Estimated by a model fitted to DFT

crystal; symmetry; case; theory; remark; result
α-Al2O3; -; Nb replacing an Al atom next to substitutional S on the O sublattice; surrogate HSE06; shallow levels aren't counted; location of ε(-1/-2) above the valence band edge 7.6 eV
polar orthorhombic HfO2; -; F on the O site next to Lu in place of one Hf atom; ML-HSE06; shallow levels aren't counted; 0/-2 level, VBM-referenced 5.62 eV
diamond; -; complex of Si replacing a C atom and a Co atom at an interstitial site; surrogate HSE06; shallow levels aren't counted; 0/-1 thermodynamic level (from VBM) 4.42 eV
quartz (SiO2); P3221; Nb_Si-V_Si pair; ML-HSE06; shallow levels aren't counted; E(-3/-4) − E_VBM 7.55 eV
alpha-quartz GeO2; P3121; interstitial Cl atom next to a vacancy left by a missing Ge atom; ML-predicted HSE06; shallow levels aren't counted; location of ε(-2/-3) above the valence band edge 4.43 eV
4H-SiC; -; Cl_i-N_i pair; surrogate HSE06; shallow levels aren't counted; position of the 0/-2 level above the VBM 3.13 eV
β-Ga2O3; -; La at a site normally held by Ga and a vacancy left by a missing O atom on neighbouring sites; surrogate HSE06; shallow levels aren't counted; +2/0 level relative to the VBM 3.02 eV
wurtzite GaN; P63mc; single Sb atom replacing Ga immediately neighbouring Re substituting for Ga; ML-estimated HSE06; shallow levels aren't counted; +5/+4 level relative to the VBM 0.02 eV
c-Si; -; Pd_Si-Sn_Si pair; ML-HSE06; shallow levels aren't counted; transition level above valence band (+1/0) 0.36 eV
rutile TiO2; -; F_O-Li_Ti complex; estimated HSE06; shallow levels aren't counted; ε(+1/0) − E_V 0.34 eV